Properties predicted by machine learning (not simulated directly):

With ML-r2SCAN+rVV10 with HSE06 band edges, we obtain for the trigonal Se(10-10)/hexagonal AgCoO₂(10-10) heterointerface a VBO (Se − AgCoO₂) of 0.82 eV.
With ML-optB86b-vdW, we obtain for Cu2(AsO4)Cl (P21/m) a predicted band-gap energy of 0.51 eV.